HfV$_{2}$Co (space group Pmn2$_{1}$), cobalt–hafnium anti-site defect pair, charge: 0 by ML-DFT (r2SCAN) => energy required to interchange two atoms on nearby lattice sites 1.9 eV
ordered Cd$_{0.125}$Zn$_{0.875}$S (space group F-43m), cadmium–zinc anti-site defect pair, charge: 0 by ML-DFT (r2SCAN) => energy required to interchange two atoms on nearby lattice sites -0.1 eV
PtSn (space group P6/mmm), tin–platinum anti-site defect pair, charge: 0 by ML-DFT (r2SCAN) => energy required to interchange two atoms on nearby lattice sites 2.6 eV
Li$_{9}$LaY$_{4}$Cu$_{26}$ (space group P4mm), lanthanum–yttrium anti-site defect pair, charge: 0 by ML-DFT (r2SCAN) => energy required to interchange two atoms on nearby lattice sites -0.2 eV
Co$_{5}$Ga$_{3}$ (space group C2/c), cobalt–gallium anti-site defect pair, charge: 0 by ML-DFT (r2SCAN) => energy required to interchange two atoms on nearby lattice sites 0.2 eV
ordered LiGaSe$_{0.5}$Te$_{1.5}$ (space group C2), lithium–gallium anti-site defect pair, charge: 0 by ML-DFT (r2SCAN) => energy required to interchange two atoms on nearby lattice sites 1.2 eV
InCa$_{4}$ (space group Pnma), calcium–indium anti-site defect pair, charge: 0 by ML-DFT (r2SCAN) => energy required to interchange two atoms on nearby lattice sites 1.6 eV
Ge$_{3}$Ga (space group Pmmn), germanium–gallium anti-site defect pair, charge: 0 by ML-DFT (r2SCAN) => energy required to interchange two atoms on nearby lattice sites 0.2 eV